Surrogate-model predictions

At the ML-predicted r²SCAN+rVV10 level, a film of Fm3̄m Rh (111) on Cmcm CaAg (010) shows a work of separation of 2.8 J m-2.